## CaNa4Cl6 (space group Cmcm)
ML-r²SCAN shifted to the HSE06 gap results
refractive index along the c axis at 589 nm: 1.64

## HgTi2O10P2 (space group P2)
ML-r²SCAN shifted to the HSE06 gap results
refractive index along the c axis at 589 nm: 1.98

## Ba3Se2O9 (space group P6_3/mmc)
ML-r²SCAN shifted to the HSE06 gap results
refractive index along the c axis at 589 nm: 1.89

## AgK2AsO4 (space group Pmn2_1)
ML-r²SCAN shifted to the HSE06 gap results
refractive index along the c axis at 589 nm: 1.72

## SnScAgOS2 (space group Cmcm)
ML-r²SCAN shifted to the HSE06 gap results
refractive index along the c axis at 589 nm: 3.46

## Sr4Sb2Te (space group P4_1)
ML-r²SCAN+rVV10 shifted to the HSE06 gap results
refractive index along the c axis at 589 nm: 3.65

## Cs6KAgPo4O12 (space group C2/c)
ML-r²SCAN shifted to the HSE06 gap results
refractive index along the c axis at 589 nm: 1.93

## CdAgPO4 (space group I-4)
ML-r²SCAN shifted to the HSE06 gap results
refractive index along the c axis at 589 nm: 1.73

## CrBi2O5 (space group Cmcm)
ML-r²SCAN+U shifted to the HSE06 gap results
refractive index along the c axis at 589 nm: 2.64

## HgMgSrPoO5 (space group Pm)
ML-r²SCAN shifted to the HSE06 gap results
refractive index along the c axis at 589 nm: 2.25

## SnTlSbSe3 (space group P3m1)
ML-r²SCAN shifted to the HSE06 gap results
refractive index along the c axis at 589 nm: 5.71

## Bi2PbS4 (space group Pnma)
ML-r²SCAN+rVV10 shifted to the HSE06 gap results
refractive index along the c axis at 589 nm: 4.43